Q: What does ML-r2SCAN+rVV10 with HSE06 band edges give for aluminum(111) in contact with silica(101) (α-cristobalite type)?
A: The φBn is 3.25 eV.

Q: What does ML-r2SCAN+rVV10 with HSE06 band edges give for Sn(100) on Si-ended La2SiO5(010) (X1 oxyorthosilicate structure)?
A: The φBn is 2.24 eV.

Q: What does ML-r2SCAN+rVV10 with HSE06 band edges give for gallium(010) in contact with rock salt-type potassium chloride (110)?
A: The φBn is 2.83 eV.

Task: estimate the ML-r2SCAN+rVV10 with HSE06 band edges result for bismuth(0001) in contact with rhombohedral perovskite-type lanthanum aluminate (11−20).
Answer: φBn 1.85 eV

Task: estimate the ML-r2SCAN+rVV10 with HSE06 band edges result for AgMg(110) in contact with wurtzite-type aluminum nitride (10−10).
Answer: φBn 2.94 eV

Q: What does ML-r2SCAN+rVV10 with HSE06 band edges give for magnesium(0001) in contact with cubic perovskite-type potassium tantalate (110)?
A: The φBn is -0.61 eV.

Task: estimate the ML-r2SCAN+rVV10 with HSE06 band edges result for titanium nitride (001) in contact with zinc blende-type boron phosphide (110).
Answer: φBn 1.16 eV

Q: What does ML-r2SCAN+rVV10 with HSE06 band edges give for Al3Sc(111) on ZrO2(111) (baddeleyite structure)?
A: The φBn is 1.00 eV.

Task: estimate the ML-r2SCAN+rVV10 with HSE06 band edges result for iridium(001) in contact with silicon nitride (10−10) (α-silicon nitride type).
Answer: φBn 4.21 eV

Q: What does ML-r2SCAN+rVV10 with HSE06 band edges give for iridium(001) in contact with wolframite-type magnesium tungstate (−111)?
A: The φBn is 1.34 eV.

Q: What does ML-r2SCAN+rVV10 with HSE06 band edges give for antimony(0001) in contact with Sr-terminated orthorhombic perovskite-type strontium zirconate (101)?
A: The φBn is 3.15 eV.

Task: estimate the ML-r2SCAN+rVV10 with HSE06 band edges result for palladium(001) in contact with silicon carbide (110) (zinc blende type).
Answer: φBn 0.94 eV

Q: What does ML-r2SCAN+rVV10 with HSE06 band edges give for copper(111) in contact with ilmenite-type zinc metatitanate (0001)?
A: The φBn is 2.17 eV.

Q: What does ML-r2SCAN+rVV10 with HSE06 band edges give for palladium(111) in contact with spinel-type magnesium gallate (001)?
A: The φBn is 2.13 eV.

Task: estimate the ML-r2SCAN+rVV10 with HSE06 band edges result for indium(101) in contact with pseudobrookite-type tantalum(V) nitride (110).
Answer: φBn 0.22 eV

Q: What does ML-r2SCAN+rVV10 with HSE06 band edges give for titanium aluminide (101) in contact with hafnium oxide (001) (tetragonal zirconia type)?
A: The φBn is 1.47 eV.

Task: estimate the ML-r2SCAN+rVV10 with HSE06 band edges result for copper(111) in contact with silica(0001) (quartz type).
Answer: φBn 2.65 eV

Q: What does ML-r2SCAN+rVV10 with HSE06 band edges give for rhenium(0001) in contact with delafossite-type copper aluminum oxide (01−12)?
A: The φBn is 1.82 eV.

Task: estimate the ML-r2SCAN+rVV10 with HSE06 band edges result for Au(001) on Nb2O5(100) (B-type pentoxide structure).
Answer: φBn 0.42 eV

Q: What does ML-r2SCAN+rVV10 with HSE06 band edges give for iridium(111) in contact with orthorhombic perovskite-type yttrium orthoaluminate (100)?
A: The φBn is 3.83 eV.

Task: estimate the ML-r2SCAN+rVV10 with HSE06 band edges result for copper(001) in contact with scheelite-type YLF(101).
Answer: φBn 4.00 eV

Q: What does ML-r2SCAN+rVV10 with HSE06 band edges give for nickel monoaluminide (110) in contact with titanium dioxide (110) (brookite type)?
A: The φBn is 0.31 eV.

Q: What does ML-r2SCAN+rVV10 with HSE06 band edges give for palladium(111) in contact with fluorite-type thorium dioxide (111)?
A: The φBn is 3.15 eV.

Q: What does ML-r2SCAN+rVV10 with HSE06 band edges give for aluminum(111) in contact with Sn-terminated orthorhombic perovskite-type calcium stannate (010)?
A: The φBn is 0.64 eV.